Ba2Co3O8 (P-1) | ML-r2SCAN+U (remark: without LO-TO splitting) | highest Γ-point phonon frequency 673 cm^-1
ZrS3 monolayer on an In(101) electrode | ML-r2SCAN+rVV10 with HSE06 band edges (remark: this method failed a lab check) | E_c − E_F at the interface 0.04 eV
Ga2Sn15Pd4Ru3 (Amm2) | ML-r2SCAN meta-GGA | ρ(300 K) 61 μΩ cm
La2O2S (P6_3/mmc) | ML-r2SCAN meta-GGA (remark: without LO-TO splitting) | highest Γ-point phonon frequency 456 cm^-1
SrVO(SbO4) (C2/c) | ML-r2SCAN+U and HSE06 | high-frequency dielectric constant ε_∞ 3.97
Zn8SiGe3O16 (I-42m) | ML-r2SCAN+rVV10 | effective mass of electrons 0.32 m_e
CoGa2TiO6 (C2/c) | ML-r2SCAN+U | effective mass of electrons 4.0 m_e
bcc W, Mn as a dilute alloying solute | ML-r2SCAN meta-GGA | enthalpy of solution from the pure element 0.63 eV